Output of a DFT surrogate (not calculations):

ML-r2SCAN+rVV10 gives CrW₂Te₂Se₄ (Pc) a bulk modulus of 42.8 GPa. ML-r2SCAN predicts that Fe₂Co₃Re₄Pd₃ (P4/mmm) has a bulk modulus of 238 GPa. ML-r2SCAN gives Ca2PdGa (Amm2) a bulk modulus of 43.5 GPa. ML-r2SCAN gives TaIrPtAu (I-4m2) a bulk modulus of 273 GPa. ML-r2SCAN gives ZnGa2S4 (I-42m) a bulk modulus of 53 GPa. ML-r2SCAN+rVV10 predicts that rubidium niobate (P4mm) has a bulk modulus of 86 GPa. ML-r2SCAN gives Ti₁₂Rh₈Au₅ (I4/mmm) a bulk modulus of 174 GPa. ML-r2SCAN gives BeNb₂CdSnO₉ (C2/c) a bulk modulus of 163 GPa. ML-r2SCAN gives Pb2TiTaO6 (I4/m) a bulk modulus of 155 GPa. ML-r2SCAN gives TaMoC (R3̄m) a bulk modulus of 284 GPa. ML-r2SCAN gives KNbIr₅Ge₂ (P4/mmm) a bulk modulus of 85 GPa. ML-r2SCAN+U predicts that MnSi(BO₃)₂ (R3̄) has a bulk modulus of 181 GPa.